Surrogate-model predictions

We ran ML-estimated r2SCAN+rVV10 on Li(110) on Pd-ended PdCoO2(0001) (delafossite structure) (remark: this method has passed no lab check, and failed one on pairs that react) and found that its ideal work of separation is 3.11 J/m^2.